Compound & Theory & Remark & Barrier height Φ$_{Bn}$ [eV] \\
\hline
Sm(0001) on a CuInO$_2$(01-12) substrate & ML-r2SCAN+rVV10 with HSE06 band edges & this method failed a lab check; 4f levels left out & 0.01 \\
Ta(110) on an Ag$_3$AsS$_4$(010) substrate & ML-r2SCAN+rVV10 with HSE06 band edges & this method failed a lab check & 0.80 \\
FeNi$_3$(111) on a ZnTe(110) substrate & ML-r2SCAN+rVV10 with HSE06 band edges & this method failed a lab check & 0.80 \\
Pnma TiSi(001) on P63/mmc MoSe2(0001) & ML-r2SCAN+rVV10 with HSE06 band edges & this method failed a lab check & 0.39 \\
Ti$_5$Te$_4$(110) on a Sb$_2$Te$_2$Se(0001) substrate & ML-r2SCAN+rVV10 with HSE06 band edges & this method failed a lab check & -0.37 \\
WN(0001) on a RbLaSe$_2$(10-11) substrate & ML-r2SCAN+rVV10 with HSE06 band edges & this method failed a lab check & 1.05 \\
Pt(111) on an InGaO$_3$(11-20) substrate & ML-r2SCAN+rVV10 with HSE06 band edges & this method failed a lab check & 0.81 \\
I41md TaAs(001) on P41212 MgAs4(100) & ML-r2SCAN+rVV10 with HSE06 band edges & this method failed a lab check & 0.96 \\
P63/mmc Ta2AlC(0001) on R-3m RbDyS2(11-20), fit 2 & ML-r2SCAN+rVV10 with HSE06 band edges & this method failed a lab check; 4f levels left out & 0.32 \\
ScGe$_2$(010) on a Na$_2$Te(110) substrate, lattice match 2 & ML-r2SCAN+rVV10 with HSE06 band edges & this method failed a lab check & 0.78 \\
Ni$_3$Sn$_4$(100) on an Y$_2$GeO$_5$(110) substrate & ML-r2SCAN+rVV10 with HSE06 band edges & this method failed a lab check & 1.90 \\
Ag$_3$Sn(001) on a La$_4$Ti$_3$O$_{12}$(10-14) substrate, lattice match 2 & ML-r2SCAN+rVV10 with HSE06 band edges & this method failed a lab check & 1.29 \\